CsTaN2 (I-42d) / ML-r2SCAN+SOC / conduction spin splitting 0 meV
ordered Cd0.5Zn0.5Se (I-42d) / ML-r2SCAN+rVV10 / elastic constant (C11) 78 GPa